Machine-learning estimates, not calculations

{"formula": "beta-Si₃N₄", "case": "Si-site In complexed with Si-site Al", "xc": "ML-predicted DFT-HSE06", "remark": "shallow levels aren't counted", "double acceptor level (-/2-) above Ev [eV]": 1.53}
{"formula": "GaAs (gallium arsenide)", "case": "Ga-site Sc complexed with antisite Ga on the As sublattice", "xc": "estimated DFT-HSE06", "remark": "shallow levels aren't counted", "double acceptor level (-/2-) above Ev [eV]": 0.9}
{"formula": "cubic Y₂O₃", "sg": "No. 206", "case": "Y-site Lu complexed with O-site Ga", "xc": "surrogate DFT-HSE06", "remark": "shallow levels aren't counted", "transition level (5+/3+) above Ev [eV]": 1.75}
{"formula": "ferroelectric orthorhombic HfO₂", "case": "Hf-site Ta complexed with Hf-site Lu", "xc": "ML-predicted DFT-HSE06", "remark": "shallow levels aren't counted", "transition level (5-/6-) above Ev [eV]": 5.83}
{"formula": "wurtzite GaN", "sg": "P63mc", "case": "Ta on Ga's site next to a vacancy of Ga", "xc": "estimated DFT-HSE06", "remark": "shallow levels aren't counted", "acceptor level (0/-) above Ev [eV]": 1.52}
{"formula": "4H-SiC", "case": "interstitial Cl complexed with a Si vacancy defect", "xc": "estimated DFT-HSE06", "remark": "shallow levels aren't counted", "acceptor level (0/-) above Ev [eV]": 1.87}
{"formula": "BN", "sg": "F-43m", "case": "Si on N's site next to interstitial Ni", "xc": "ML-estimated DFT-HSE06", "remark": "shallow levels aren't counted", "donor level (+/0) above Ev [eV]": 2.24}
{"formula": "zinc-blende ZnS", "sg": "No. 216", "case": "interstitial Co complexed with Zn-site P", "xc": "estimated DFT-HSE06", "remark": "shallow levels aren't counted", "donor level (+/0) above Ev [eV]": 1.63}